At the ML-r2SCAN meta-GGA level, Mg2Au3GaGe4 (space group P-4m2, no. 115) shows a shear modulus of 13.9 GPa. At the ML-HSE06 hybrid DFT level, a H_{i} center in Bi2Te2S (space group R-3m, no. 166) (remark: further charges may be stable) shows a (+1/0) donor level above the valence band of 0.72 eV. At the ML-r2SCAN meta-GGA level, SrCa2N2 (space group P-3m1, no. 164) shows a static relative permittivity of 23.8. At the ML-r2SCAN meta-GGA level, CdMnTeO6(0001) (space group P312, no. 149) shows a meta-GGA (r2SCAN) adsorption energy for *S of 1.01 eV. According to ML-r²SCAN+rVV10 with HSE06 band edges, R-3c Ga2O3(0001) on Fm-3m LiCl(100) has a barrier height for holes going from Ga2O3 to LiCl of -0.13 eV. At the ML-r2SCAN meta-GGA level, CsNbO3 (caesium niobate) (space group P4mm, no. 99) (temperature: 300) shows a mean κ_lat at 300 K with no phonon–isotope scattering (r2SCAN phonon BTE) of 4.3 W m⁻¹ K⁻¹. According to ML-r2SCAN meta-GGA, Mg2RuIrTe2 (space group Ibam) has an ωp of 2.67 eV. According to ML-r2SCAN meta-GGA, WIr on β-Ga2O3(-201) has a γ_int of 2.19 J/m^2. At the ML-r²SCAN+rVV10 with HSE06 band edges level, R-3m B6P(10-11) on R-3m NaHF2(01-12) shows a barrier height for holes going from B6P to NaHF2 of 4.27 eV. According to ML-r2SCAN meta-GGA, Ni24Ir24Pt5Rh5 (space group Pmma) has a bulk modulus K of 287 GPa. According to ML-r2SCAN meta-GGA, ScPt5 (space group P6/mmm) has a predicted Eg of 0.00 eV. At the ML-HSE06 with spin–orbit coupling level, the InxAl1−xAs (x = 0.3125)/InxGa1−xAs (x = 0.8125) heterojunction on a (001) InP substrate (remark: this method failed a lab check) shows a barrier height for electrons going from In0.3125Al0.6875As to In0.8125Ga0.1875As of -0.93 eV. At the ML-r²SCAN+rVV10 with HSE06 band edges level, single-layer MoSSe (S side down)/RhTe2 (remark: this method failed a lab check) shows an n-type barrier height of 0.59 eV. According to ML-r²SCAN+rVV10, a (011)-oriented surface of Na4PbO4 (sodium orthoplumbate) (space group P-1, no. 2) has a γ_surf of 0.64 J/m^2. At the ML-HSE06 with spin-orbit coupling level, Li2TaAgTe4 (space group P-42m, no. 111) shows a predicted Eg of 2.04 eV. According to ML-r²SCAN+rVV10, Be3Zn3CdSe2S5 (space group P-6, no. 174) (remark: without LO-TO splitting) has a top zone-centre optical mode of 595 cm-1. According to ML-HSE06 hybrid DFT, a Ge_{N} center in Ag6Hg3N4S12 (space group R3, no. 146) (remark: further charges may be stable) has a (0/-1) acceptor level above the valence band of 0.78 eV. At the ML-r²SCAN+rVV10 level, Cu3NbSe4(100) (P-43m)/Sc2S3(001) (Fddd) (remark: this method failed a lab check) shows an ideal work of separation (W_sep) of 0.81 J/m^2. At the ML-r2SCAN meta-GGA level, a-Mg27.1Si18.8O33N21.1 (remark: a learned potential made the glass) shows a form. energy of -2.16 eV per atom. At the ML-r²SCAN+rVV10 level, HoTiO3Br(001) (space group C2/m, no. 12) (remark: 4f levels left out) shows a VBM depth below vacuum of 7.63 eV. According to ML-r2SCAN meta-GGA, a single barium impurity atom in Cu (copper) (space group Fm-3m, no. 225) has a solution energy E_sol (elemental solute reference) of 4.31 eV. According to ML-r2SCAN meta-GGA, RaNi(SeO3)2 (space group Pnma, no. 62) has a mh* of 5.5 m_0. At the ML-r2SCAN meta-GGA level, amorphous SiO2/HfO2 with an oxide layer of Ce (remark: a learned potential made the glass; this method failed a lab check; the HfO2 is largely crystalline) shows a ΔVth of -0.486 V. According to ML-r2SCAN meta-GGA, the crystalline Mo3NbC4–a-ZrO2 interface, with 7 O/nm² at the interface (remark: a learned potential made the glass; this method failed a lab check) has an eWF of 4.36 eV.